At the ML-r2SCAN level, LaMnNi2 (102) (space group P4/mmm) shows a surface formation energy of 1.06 J/m². According to ML-r2SCAN, the (012) surface of ScIn4N5 (space group Pmc21) has a surface formation energy of 1.57 J/m². According to ML-r2SCAN, the (10-14) surface of Mg3Rh4Zn (space group R-3m) has a surface formation energy of 1.85 J/m². According to ML-r2SCAN, the (011) surface of NbPO4 (space group Cmcm) has a surface formation energy of 0.78 J/m².